Machine-learning estimates, not calculations

iridium (111) bonded to dinickel silicide (100) (Co2Si structure) | ML-estimated r²SCAN+rVV10 (remark: this method has passed no lab check, and failed one on pairs that react) | separation work 4.2 J/m^2
PdCoO<sub>2</sub> (01-12)/trimolybdenum silicide (110) | ML-estimated r²SCAN+rVV10 | ideal work of separation (W<sub>sep</sub>) 3.2 J/m^2
SrMg<sub>2</sub>N<sub>2</sub> (0001)/SrMg<sub>2</sub>Sb<sub>2</sub> (0001) | ML-estimated r²SCAN+rVV10 | ideal work of separation (W<sub>sep</sub>) 1 J/m^2
tetragonal hafnium oxide (100)/Cu<sub>2</sub>SiS<sub>3</sub> (010) | ML-estimated r²SCAN+rVV10 | ideal work of separation (W<sub>sep</sub>) 1.9 J/m^2
rhodium (111)/Ca<sub>3</sub>SnO (100) | ML-estimated r²SCAN+rVV10 (remark: this method failed a lab check: work of separation) | ideal work of separation (W<sub>sep</sub>) 1.5 J/m^2
tin (101)/neodymium oxysulfide (0001) | ML-estimated r²SCAN+rVV10 (remark: this method failed a lab check: work of separation) | ideal work of separation (W<sub>sep</sub>) 0.6 J/m^2
iron monostannide (20-21)/thallium fluoride (100) | ML-estimated r²SCAN+rVV10 (remark: this method failed a lab check: work of separation) | ideal work of separation (W<sub>sep</sub>) 0.3 J/m^2
AlB2-type yttrium disilicide (10-10)/uranium trioxide (110) | ML-estimated r²SCAN+rVV10 (remark: this method failed a lab check: work of separation) | ideal work of separation (W<sub>sep</sub>) 1.2 J/m^2
SrGa<sub>4</sub> (112)/indium arsenide (100) | ML-estimated r²SCAN+rVV10 (remark: this method failed a lab check: work of separation) | ideal work of separation (W<sub>sep</sub>) 1.6 J/m^2
BiGaO<sub>3</sub> (100)/cesium hydride (100) | ML-estimated r²SCAN+rVV10 | ideal work of separation (W<sub>sep</sub>) 0.7 J/m^2
magnesium (0001) bonded to vanadium monoboride (111) (CrB structure) | ML-estimated r²SCAN+rVV10 (remark: this method has passed no lab check, and failed one on pairs that react) | separation work 2.4 J/m^2
niobium diselenide (0001)/palladium diantimonide (111) | ML-estimated r²SCAN+rVV10 | ideal work of separation (W<sub>sep</sub>) 1.2 J/m^2
platinum silicide (100)/antimony trisulfide (100) | ML-estimated r²SCAN+rVV10 (remark: this method failed a lab check: work of separation) | ideal work of separation (W<sub>sep</sub>) 1 J/m^2
platinum silicide (101)/nickel monoboride (111) | ML-estimated r²SCAN+rVV10 | ideal work of separation (W<sub>sep</sub>) 2.5 J/m^2
Pm-3n Mo3Si(110) on Fm-3m Rb2O(110) | ML-estimated r²SCAN+rVV10 (remark: this method failed a lab check: work of separation) | ideal work of separation (W<sub>sep</sub>) 2 J/m^2
Fm-3m InTe(111) on Fm-3m NbC(100) | ML-estimated r²SCAN+rVV10 | ideal work of separation (W<sub>sep</sub>) 0.9 J/m^2